Output of a DFT surrogate (not calculations).

With an ML model of a dielectric-dependent hybrid with spin–orbit coupling, we obtain for the interface of LaScO3 with PbGeO3 on a (001) BiAlO3 substrate (remark: this method failed a lab check) an electron barrier from the first layer into the second of -4.0 eV.
With ML-DFT (r2SCAN), we obtain for GeLaRh2Sb in P4/nmm, tetragonal a shear modulus of 44 GPa.
Calculations on melt-quenched amorphous SiO2–SnO2–Y2O3–GeO2 (46.9 mol% SiO2, 26.8 mol% SnO2, 11.7 mol% Y2O3, 14.5 mol% GeO2) with ML-r2SCAN+rVV10 (remark: a learned potential made the glass) yield a density of 4.2 g/cm³.
Calculations on KNaV2Mo2O12 in P-1 with ML-r2SCAN+rVV10 yield a mean electron mass of 6 m_e.